Sn(101)/1L arsenene; ML-r2SCAN+rVV10 with HSE06 band edges (remark: this method failed a lab check); electron barrier 0.70 eV
Ag(110)/1L GaS; ML-r2SCAN+rVV10 with HSE06 band edges (remark: this method failed a lab check); electron barrier 0.39 eV
ZrC(100)/1L BiOI; ML-r2SCAN+rVV10 with HSE06 band edges (remark: this method failed a lab check); electron barrier -0.48 eV
monolayer ZrS3 on AuAl2(111); ML-r2SCAN+rVV10 with HSE06 band edges (remark: this method failed a lab check); electron barrier 0.18 eV
RuO2(110)/1L α-In2Se3 (tetrahedral In down); ML-r2SCAN+rVV10 with HSE06 band edges (remark: this method failed a lab check); electron barrier 0.96 eV
VN(100)/1L MoSi2N4; ML-r2SCAN+rVV10 with HSE06 band edges (remark: this method failed a lab check); electron barrier 0.17 eV
NbC(100)/1L SnS2; ML-r2SCAN+rVV10 with HSE06 band edges (remark: this method failed a lab check); electron barrier 0.14 eV
Ag(110)/1L h-BN; ML-r2SCAN+rVV10 with HSE06 band edges (remark: this method failed a lab check); electron barrier 2.31 eV
HfTe2/1L SnO; ML-r2SCAN+rVV10 with HSE06 band edges (remark: this method failed a lab check); electron barrier 2.63 eV
Os(0001)/1L BiOBr; ML-r2SCAN+rVV10 with HSE06 band edges (remark: this method failed a lab check); electron barrier -0.36 eV
Os(0001)/1L Sb2Te3; ML-r2SCAN+rVV10 with HSE06 band edges (remark: this method failed a lab check); electron barrier -0.22 eV
Sc(0001)/1L WSi2N4; ML-r2SCAN+rVV10 with HSE06 band edges (remark: this method failed a lab check); electron barrier 0.08 eV
RuAl(110)/1L Bi2Se3; ML-r2SCAN+rVV10 with HSE06 band edges (remark: this method failed a lab check); electron barrier -0.51 eV
NbS2/1L PtSe2; ML-r2SCAN+rVV10 with HSE06 band edges (remark: this method failed a lab check); electron barrier 1.56 eV
Td-WTe2/1L WSi2N4; ML-r2SCAN+rVV10 with HSE06 band edges (remark: this method failed a lab check); electron barrier 1.58 eV
Ti(11-20)/1L MoTe2; ML-r2SCAN+rVV10 with HSE06 band edges (remark: this method failed a lab check); electron barrier 0.82 eV
Al(100)/1L ZrS3; ML-r2SCAN+rVV10 with HSE06 band edges (remark: this method failed a lab check); electron barrier 0.11 eV
TiS2/1L α-In2Se3 (tetrahedral In down); ML-r2SCAN+rVV10 with HSE06 band edges (remark: this method failed a lab check); electron barrier 1.35 eV
monolayer ZrS3 on Y(0001); ML-r2SCAN+rVV10 with HSE06 band edges (remark: this method failed a lab check); electron barrier -0.05 eV
HfTe2/1L WSSe (S side down); ML-r2SCAN+rVV10 with HSE06 band edges (remark: this method failed a lab check); electron barrier 0.84 eV
CuZn(110)/1L HfS2; ML-r2SCAN+rVV10 with HSE06 band edges (remark: this method failed a lab check); electron barrier 0.28 eV
Mg(0001)/1L Bi2Te3; ML-r2SCAN+rVV10 with HSE06 band edges (remark: this method failed a lab check); electron barrier -0.89 eV
monolayer phosphorene on Al(110); ML-r2SCAN+rVV10 with HSE06 band edges (remark: this method failed a lab check); electron barrier 0.38 eV
monolayer GaS on ZrC(100); ML-r2SCAN+rVV10 with HSE06 band edges (remark: this method failed a lab check); electron barrier 0.35 eV